# Output of a DFT surrogate for known or invented materials (not first-principles results)

Within ML-r2SCAN+rVV10, Cl<sub>12</sub>CsH<sub>12</sub>N<sub>3</sub>Pb<sub>4</sub> [I23] is found to have an estimated E<sub>gap</sub> of 3.5 eV. Sulfur on the oxygen site in ordered Ge<sub>0.25</sub>Si<sub>0.75</sub>O<sub>2</sub> [P3<sub>2</sub>21] was studied in ML-r2SCAN with HSE06 band edges (remark: further charges may be stable), where its (0/-) thermodynamic transition level above the valence band edge equals 6.6 eV. Within ML-r²SCAN, CoN<sub>2</sub>V [P4/mmm] is found to have a formation enthalpy of -0.5 eV atom⁻¹. Within ML-r²SCAN, AlAsCaCdGe [P3m1] is found to have a high-frequency dielectric constant ε<sub>∞</sub> (r2SCAN) of 14. Within ML-r2SCAN+rVV10, amorphous aluminum-antimony-tellurium (16 at.% Al, 7 at.% Sb and 77 at.% Te) (remark: a learned potential made the glass) is found to have a ρ of 5.4 g cm⁻³. Within ML-HSE, a-La<sub>22.8</sub>Y<sub>8.9</sub>Ge<sub>6.9</sub>O<sub>61.4</sub> (remark: a learned potential made the glass) is found to have an estimated band gap including tail states of 4.9 eV. Within ML-r2SCAN+rVV10, Re(0001) [P6<sub>3</sub>/mmc]/TiAl<sub>3</sub>(101) [I4/mmm] (remark: this method failed a lab check) is found to have a work of separation per unit area of 4.6 J m⁻². Mo(110) bonded to Sr<sub>2</sub>TiO<sub>4</sub>(001) was studied in ML-r2SCAN+rVV10 with HSE06 band edges, where its Schottky barrier to the conduction band equals -0.1 eV. Zr<sub>3</sub>Fe/3C-SiC(001) was studied in ML-r2SCAN with HSE06 band edges (remark: this method failed a lab check), where its Schottky barrier to the conduction band equals 0.3 eV. Within ML-r2SCAN with HSE06's shift, amorphous Si53Al32Nb15 oxynitride with 9% N (remark: a learned potential made the glass; this method failed a lab check) is found to have an estimated E<sub>Tauc</sub> of 4.3 eV. indium in silver at 400 K was studied in ML-r²SCAN, where its intergranular segregation free energy equals -0.1 eV. Within ML-r²SCAN, TaPt3 on AlP(001) is found to have an interface energy of 0.8 J m⁻². Within ML-r²SCAN, BaIn<sub>5</sub>Rh (111) [P4/mmm] is found to have a work function Φ of 3.3 eV. Ca3La(CN2)2F5 [Cm] was studied in ML-HSE06+D3, where its estimated E<sub>gap</sub> equals 5.4 eV. AgAlHg<sub>2</sub>Se<sub>4</sub> [I-42m] was studied in ML-r2SCAN+rVV10 (remark: without LO-TO splitting), where its ω<sub>max</sub>(Γ) equals 356 cm-1. Within ML-r²SCAN, Ba<sub>2</sub>Ca<sub>3</sub>N<sub>6</sub>Si<sub>2</sub> (201) [P-1] is found to have a surface energy per unit area of 0.8 J m⁻². a-Al<sub>19.5</sub>Si<sub>18.2</sub>Sr<sub>3.7</sub>O<sub>36.9</sub>N<sub>21.7</sub> was studied in ML-HSE (remark: a learned potential made the glass), where its estimated band gap including tail states equals 4.2 eV. Within ML-HSE, Ca<sub>6</sub>Se<sub>5</sub>Te [C2/m] is found to have an estimated E<sub>gap</sub> of 2.7 eV. Within ML-r2SCAN+rVV10 with HSE06 band edges, P3m1 CuScS2(11-20) on P4/nmm LaCuOS(001) is found to have a valence band offset (CuScS<sub>2</sub> relative to LaCuOS) of -0.1 eV. Phosphorus on the silicon site in Ag<sub>2</sub>BeSe<sub>4</sub>Si [I-4] was studied in ML-HSE (remark: further charges may be stable), where its (+/0) thermodynamic transition level above the valence band edge equals 1.6 eV. Within ML-r²SCAN, F<sub>8</sub>HfNa<sub>2</sub>Pb [I-4] is found to have an effective mass of holes of 5 m_0. a Bi<sub>0.5</sub>Y<sub>0.5</sub>InO<sub>3</sub>/SrTi<sub>0.25</sub>Zr<sub>0.75</sub>O<sub>3</sub> heterostructure (substrate: PbSnO<sub>3</sub>(001)) was studied in an ML model of a dielectric-dependent hybrid+SOC (remark: this method failed a lab check), where its valence band offset (Y<sub>0.5</sub>Bi<sub>0.5</sub>InO<sub>3</sub> relative to SrZr<sub>0.75</sub>Ti<sub>0.25</sub>O<sub>3</sub>) equals 1.0 eV. ordered ZnTe<sub>0.2</sub>S<sub>0.8</sub> (120) [I-4] was studied in ML-r2SCAN+rVV10, where its IP equals 6.1 eV. the interface between TiZr and amorphous Al<sub>2</sub>O<sub>3</sub>, interfacial oxygen 2 nm⁻² was studied in ML-r²SCAN (remark: a learned potential made the glass; this method failed a lab check), where its effective work function equals 3.7 eV.